# Neural-network predictions for known or invented materials (not first-principles results)

Calculations on the (211) surface of V3Co3F (Fd-3m) with ML-r2SCAN meta-GGA yield a γ$_{surf}$ of 2.21 J/m^2.
Calculations on a (11$\bar{2}$) slab of Fe$_{3}$Rh$_{4}$ (C2/m) with ML-r2SCAN meta-GGA yield a γ$_{surf}$ of 2.15 J/m^2.
With ML-r2SCAN meta-GGA, we obtain for the (011) surface of Mg2Si2AsP2N (P-1) a γ$_{surf}$ of 0.92 J/m^2.
With ML-r2SCAN meta-GGA, we obtain for a (01$\bar{1}$) slab of GaLa$_{3}$Ge$_{6}$Se$_{12}$ (P$\bar{1}$) a γ$_{surf}$ of 0.28 J/m^2.
Calculations on a (105) slab of La$_{5}$Ga$_{2}$Sn$_{9}$ (Immm) with ML-r2SCAN meta-GGA yield a γ$_{surf}$ of 0.72 J/m^2.
Calculations on a (101) slab of AgTiVO$_{5}$ (I4/mmm) with ML-r2SCAN+rVV10 yield a γ$_{surf}$ of 0.70 J/m^2.
Calculations on a (001) slab of Ba$_{3}$Se$_{9}$NO$_{2}$ (Pmna) with ML-r2SCAN+rVV10 yield a γ$_{surf}$ of 0.37 J/m^2.
With ML-r2SCAN+rVV10, we obtain for a (110) slab of Na$_{3}$Y$_{2}$InHg$_{3}$Se$_{9}$ (I$\bar{4}$m2) a γ$_{surf}$ of 0.47 J/m^2.
Calculations on the (130) surface of Ta3GaN (Cmcm) with ML-r2SCAN meta-GGA yield a γ$_{surf}$ of 1.69 J/m^2.
Calculations on a (10$\bar{1}$4) slab of AlSb(BO$_{3}$)$_{2}$ (R$\bar{3}$) with ML-r2SCAN+rVV10 yield a γ$_{surf}$ of 0.62 J/m^2.
With ML-r2SCAN+rVV10, we obtain for a (201) slab of CsAg$_{2}$Cl$_{3}$ (Cmcm) a γ$_{surf}$ of 0.30 J/m^2.
Calculations on a (001) slab of RaBa$_{2}$SrCe$_{4}$As$_{8}$ (C2/m) with ML-r2SCAN meta-GGA yield a γ$_{surf}$ of 0.63 J/m^2.
With ML-r2SCAN meta-GGA, we obtain for a (101) slab of CaAl$_{2}$ (I4$_{1}$/amd) a γ$_{surf}$ of 0.92 J/m^2.
Calculations on a (30$\bar{1}$) slab of Ca$_{2}$CoNbO$_{6}$ (P2$_{1}$/m) with ML-r2SCAN+U+rVV10 yield a γ$_{surf}$ of 1.40 J/m^2.
Calculations on the (111) surface of LaTa3O9 (Pnma) with ML-r2SCAN meta-GGA yield a γ$_{surf}$ of 1.15 J/m^2.
Calculations on a (01$\bar{1}$2) slab of ZnGa$_{2}$C$_{8}$O$_{8}$ (P$\bar{3}$m1) with ML-r2SCAN+rVV10 yield a γ$_{surf}$ of 0.26 J/m^2.
Calculations on a (210) slab of MgCo$_{6}$GaC$_{2}$ (Fm$\bar{3}$m) with ML-DFT (PBEsol) yield a γ$_{surf}$ of 2.47 J/m^2.
Calculations on a (100) slab of Sr$_{2}$Ni$_{4}$P$_{3}$ (I$\bar{4}$m2) with ML-r2SCAN meta-GGA yield a γ$_{surf}$ of 1.04 J/m^2.
With ML-r2SCAN meta-GGA, we obtain for a (010) slab of Bi$_{24}$Ga$_{7}$AsO$_{48}$ (Cm) a γ$_{surf}$ of 0.57 J/m^2.
With ML-r2SCAN meta-GGA, we obtain for a (101) slab of Pd$_{2}$AuSn (Pmm2) a γ$_{surf}$ of 1.06 J/m^2.
With ML-r2SCAN+rVV10, we obtain for a (11$\bar{2}$3) slab of Co$_{2}$AsRh$_{3}$S$_{8}$ (R3m) a γ$_{surf}$ of 1.09 J/m^2.
With ML-r2SCAN meta-GGA, we obtain for a (0001) slab of ZrNb$_{3}$C$_{4}$ (R$\bar{3}$m) a γ$_{surf}$ of 3.51 J/m^2.
With ML-r2SCAN meta-GGA, we obtain for a (110) slab of Pd$_{3}$InC (Pm$\bar{3}$m) a γ$_{surf}$ of 1.20 J/m^2.
Calculations on a (001) slab of C$_{8}$H$_{12}$N$_{6}$O$_{6}$ (P2$_{1}$/c) with ML-r2SCAN meta-GGA yield a γ$_{surf}$ of 0.18 J/m^2.